# Approximate values from a learned model

ML-r²SCAN with HSE06 band edges run on Al5La3O12 garnet, point defect C_{O} (remark: further charges may be stable) finished: (0/−) thermodynamic transition level above the valence band edge = 3.41 eV
ML-HSE06 hybrid DFT run on Nb3SBr7 (No. 156), point defect Se_{Br} (remark: further charges may be stable) finished: (0/−) thermodynamic transition level above the valence band edge = 0.98 eV
ML-r²SCAN with HSE06 band edges run on Hg2Ge2AsP3 (No. 5), point defect Sb_{Ge} (remark: further charges may be stable) finished: (0/−) thermodynamic transition level above the valence band edge = 0.77 eV
ML-r²SCAN+rVV10 with HSE06 band edges run on ScSb3S6 (No. 166), point defect Te_{S} (remark: further charges may be stable) finished: (0/−) thermodynamic transition level above the valence band edge = 1.45 eV
ML-DD-RSH-CAM run on SnGe3O8 (Immm), Mo on Sn's site (remark: further charges may be stable) finished: (0/−) thermodynamic transition level above the valence band edge = 4.27 eV
ML-HSE06 hybrid DFT run on Rb3BAs2 (No. 15), point defect H_{i} (remark: further charges may be stable) finished: (0/−) thermodynamic transition level above the valence band edge = 1.06 eV
ML-HSE06 hybrid DFT run on Al5As3S3 (No. 25), point defect Ti_{Al} (remark: further charges may be stable) finished: (0/−) thermodynamic transition level above the valence band edge = 2.01 eV
ML-HSE06 hybrid DFT run on Hg2CuBS4 (No. 31), point defect S_{B} (remark: further charges may be stable) finished: (0/−) thermodynamic transition level above the valence band edge = 0.93 eV
ML-HSE06 hybrid DFT run on SiC (No. 186), point defect P_{Si} (remark: further charges may be stable) finished: (0/−) thermodynamic transition level above the valence band edge = 3.22 eV
ML-HSE06 hybrid DFT run on SnMg2GeP4 (No. 82), point defect Sb_{Sn} (remark: further charges may be stable) finished: (0/−) thermodynamic transition level above the valence band edge = 1.97 eV
ML-HSE06 hybrid DFT run on feldspar-type Ga2SrSi2O8, point defect Ni_{Si} (remark: further charges may be stable) finished: (0/−) thermodynamic transition level above the valence band edge = 1.78 eV
ML-r²SCAN with HSE06 band edges run on Al5Na17O16 (No. 8), point defect V_{O} (remark: further charges may be stable) finished: (0/−) thermodynamic transition level above the valence band edge = 4.88 eV